BaBe2HgGe7N12 (space group Amm2) was studied in ML-r2SCAN meta-GGA, where its clamped-ion permittivity ε∞ computed with the r2SCAN functional equals 5.4.
Ag2PbO2 (space group P-1) was studied in ML-r2SCAN meta-GGA, where its clamped-ion permittivity ε∞ computed with the r2SCAN functional equals 6.7.
Zn2TmTaO6 (space group P2_1/c) was studied in ML-r2SCAN meta-GGA, where its high-frequency dielectric constant ε∞ equals 4.5.
Ba2MnWO6 (space group I4/mmm) was studied in ML-r2SCAN+U and HSE06, where its high-frequency dielectric constant ε∞ equals 4.4.
AgGd3O5 (space group I-42m) was studied in ML-r2SCANh, where its high-frequency dielectric constant ε∞ equals 4.3.
Within ML-r2SCAN meta-GGA, LuGa3O6 (space group R3) is found to have a clamped-ion permittivity ε∞ computed with the r2SCAN functional of 4.1.
Ba3Li3SeN3F7 (space group P21/c) was studied in ML-r2SCAN meta-GGA, where its high-frequency dielectric constant ε∞ equals 2.8.
Within ML-r2SCAN and r2SCAN+rVV10, Tl2SrNpS4 (space group P2/m) is found to have a high-frequency dielectric constant ε∞ of 6.8.